These calculated values have been blurred a little, so none is exact.

This section concerns diffusion of interstitial Pd in zircon-type ZrSiO<sub>4</sub> (charge state +2), whose energy barrier for migration along [0 0 1] in approximate r2SCAN is 0.4 eV.
Going by approximate HSE06, the barrier to long-range migration in three dimensions for vacancy-assisted diffusion of substitutional Mg on Zn sites in zinc-blende ZnS (charge state -2) should be 1.5 eV.
The ΔE<sub>m</sub> for migration in the (0 0 1) plane for diffusion of interstitial Co in 4H-carborundum (charge state +1, unpaired electrons: 2), according to approximate r2SCAN, is about 1.5 eV.
The approximate HSE06 value of the energy barrier for migration along [0 1 0] for vacancy-assisted diffusion of substitutional Sr on Zr sites in monoclinic zirconium oxide (charge state -6) (remark: The guest and the vacancy have formal charges of one sign, so they may repel, and be kept together only by the definition) is 2.8 eV.
The predicted barrier to long-range migration in three dimensions for diffusion of interstitial Ni in zinc-blende indium(III) phosphide (charge state +1, unpaired electrons: 1), using approximate r2SCAN, is 1.18 eV.
For the barrier to long-range migration in three dimensions for vacancy-assisted diffusion of substitutional B on C sites in diamond-cubic carbon (charge state -2, unpaired electrons: 1), the approximate r2SCAN value is 3.38 eV.
Density functional theory with approximate r2SCAN puts the ΔE<sub>m</sub> for migration in the (0 0 1) plane for diffusion of interstitial Sn in bulk 2H-molybdenum(IV) sulfide (charge state +2) (remark: r2SCAN's barrier changed by -0.30 eV from the smaller supercell to the larger, so it may not be converged in the cell's size) at 1.52 eV.
The approximate r2SCAN result for the energy barrier for migration along [0 0 1] of diffusion of interstitial S in orthorhombic disilicon dinitride oxide (charge state -2) is about 0.92 eV.
For a system consisting of diffusion of interstitial N in orthorhombic yttrium trifluoride (charge state -3) (remark: r2SCAN's barrier changed by +0.31 eV from the smaller supercell to the larger, so it may not be converged in the cell's size), the approximate HSE06 energy barrier for migration along [0 0 1] is 1.5 eV.
The energy barrier for migration along [1 2 -1] that approximate HSE06 assigns to diffusion of interstitial vanadium in rhombohedral lanthanum aluminum oxide (charge state +2, unpaired electrons: 3) is about 1.30 eV.
Approximate r2SCAN puts the barrier to long-range migration in three dimensions for vacancy-assisted diffusion of substitutional Bi on Si sites in diamond-cubic elemental silicon (charge state -1, unpaired electrons: 2) (remark: If the spin changes on the way, to 0 unpaired electrons, the barrier in r2SCAN could be as low as 1.65 eV; If the spin changes on the way, to 0 unpaired electrons, the barrier in HSE06 could be as low as 1.52 eV) at 1.7 eV.
Question: For diffusion of interstitial Co in ordered ferroelectric hafnium zirconate (charge state +3) (remark: At the highest saddle the closed shell isn't the lowest electronic state; If the spin changes on the way, to 2 unpaired electrons, the barrier in r2SCAN in the smaller cell could be as low as 3.18 eV; If the spin changes on the way, to 4 unpaired electrons, the barrier in r2SCAN could be as low as 2.86 eV; If the spin changes on the way, to 4 unpaired electrons, the barrier in HSE06 could be as low as 2.88 eV), what is the energy barrier for migration along [1 0 0] in approximate HSE06? Answer: 4.04 eV.
At the approximate r2SCAN level, the energy barrier for migration along [0 0 1] for Mn migration by the interstitial mechanism in HfSiO4 (I41/amd, zircon-type, charge +3, unpaired electrons: 4) is 0.88 eV.
Our approximate HSE06 estimate of the energy barrier for migration along [1 0 0] for diffusion of interstitial Ga in ordered ferroelectric hafnium zirconate (charge state +1) is about 1.6 eV.
